Estimates, from a fitted model

ML-estimated band gap [electron-volts]
Gd0.2Nd0.8ZnAsO, 1.7
K0.9Na0.1Ta3Te2O12, 4.0
La2GeSeO4, 2.9
TaCu2Se2S, 1.4
Ba3Ti2(SiO4)3, 2.2
CsPZnS3, 3.3
Na2BiP2S7, 2.0
cadmium gallium copper telluride (Cd2GaCuTe4), 1.2
ordered Cs1.5Na0.5O4W, 5.3
Na4SiTe4, 2.2
BiOCl0.49I0.51, 1.9
RbLaGeSe4, 2.5
Lu2ZnSnO6, 4.4
Pb0.8Sn0.3Se0.7Te0.2, 0.18
strontium barium chromium selenide (Sr0.15Ba2.85Cr2Se3), 1.1
Y0.15Bi2.85BTeO9, 2.8